ScLa3S6 [Pnnm, orthorhombic] by ML-DFT-r2SCAN => longitudinal sound velocity 5.28 km s⁻¹
MnIr5Ti4 [P4/mmm, tetragonal] by ML-DFT-r2SCAN => width of the hyperbolic frequency range 0.000 eV
Y2AlCu7Sb4Rh2 [P-3m1, trigonal] by ML-DFT-r2SCAN => Fermi velocity v_F (rms) 4.90 ×10⁵ m/s
Zr2Tb2O5Se2 [I4/mmm, tetragonal] by ML-r2SCAN shifted to the HSE06 gap => refractive index perpendicular to the c axis at 589 nm 2.41
AgMn3 [P4mm, tetragonal] by ML-DFT-r2SCAN => ε_2 at 633 nm 15.2
AlScMgCa2SiO8 [P21/m, monoclinic], evaluated at temperature T = 300 K by ML-DFT-r2SCAN => C_V 2.56 MJ/(m³ K)
MgPSe2S [C2/m], at 300 K by ML-r2SCAN+rVV10 => median MFP of heat-carrying phonons 66 nm
strontium borophosphate [P3221, trigonal], C on the O site (C_O), under the most favorable growth conditions for the defect by ML-r2SCAN with HSE06 band edges (remark: further charges may be stable) => formation energy at the VBM for charge state +2 0.00 eV
Al2CdSiN4 [Pc, monoclinic] by ML-DFT-r2SCAN => largest squared electromechanical coupling coefficient for thickness vibration 2.75 %
ZnPt3Cu2 [P4/mmm] by ML-DFT-r2SCAN => imaginary part of the interband dielectric function at 1.25 eV 22.0
Sr5TeH3I3Br2 [P1, triclinic] by ML-r2SCAN+rVV10 => C44 15.8 GPa
Ag2HgSnTeS3 [P1] by ML-r2SCAN+rVV10 and r2SCAN => ω_LO,max 348 cm-1
As6S5O10 [Fdd2, orthorhombic], H at an interstitial site (H_i), under the most favorable growth conditions for the defect by ML-r2SCAN with HSE06 band edges (remark: further charges may be stable) => formation energy at the VBM for charge state 0 1.72 eV
ZrRh3Sn2N2 [P3m1] by ML-DFT-r2SCAN => ω_p,min 2.12 eV
KVS2O8 [P-1, triclinic] by ML-r2SCAN+U => Young's modulus (Y) 60 GPa
Ca3Rh2Ge7 [Cmmm] by ML-DFT-r2SCAN => E_form (SOC) -0.55 eV/atom
AgO2 [Pa-3, cubic] by ML-DFT-r2SCAN => Pugh's ratio B/G 3.11
nickel bromate [Pa-3, cubic] by ML-r2SCAN+U => predicted minimum vertical gap between the valence and conduction bands 4.02 eV
Al3H8C8Br2O4 [P1, triclinic] by ML-r2SCAN with spin–orbit coupling => r2SCAN+SOC band gap 2.66 eV
Ni2YLa2 [Cmmm, orthorhombic] by ML-DFT-r2SCAN => imaginary part of the interband dielectric function at 1.25 eV 32.8
MgRb6Cl8 [R-3, rhombohedral] by ML-r2SCAN with spin–orbit coupling => VB spin splitting 0.00 meV
(0001) Hg3P8 surface [P-3m1, trigonal] by ML-DFT-r2SCAN => predicted band gap energy at the crystal face 0.73 eV
La4ZnNiSb6Pt8Au2 [P-6m2, hexagonal] by ML-DFT-r2SCAN => μ_0M 0.022 T
Ta6H15BaO13P3 [P-1] by ML-r2SCAN with spin–orbit coupling => valence-band linear Rashba/Dresselhaus spin-splitting coefficient 0.0000 eV Å